Q: What does ML-r²SCAN give for the (101) surface of La3ZnGa3Au (Pnnm)?
A: The specific surface energy is 0.94 J/m^2.

Task: estimate the ML-r²SCAN+D3 result for Ga–Si–Sb–Se–S glass (7 at.% Ga, 7 at.% Si, 16 at.% Sb, 22 at.% Se and 48 at.% S) (remark: a learned potential made the glass).
Answer: energy of formation -0.28 eV per atom

Task: estimate the ML-r²SCAN result for the InAs(110)/IrGa interface.
Answer: specific interface energy γ<sub>i</sub> 0.74 J/m^2

Q: What does ML-r²SCAN with HSE06's shift give for Sn–Ge–Se glass (45 at.% Sn, 4 at.% Ge and 51 at.% Se) (remark: a learned potential made the glass; this method failed a lab check)?
A: The predicted E<sub>Tauc</sub> is 0.81 eV.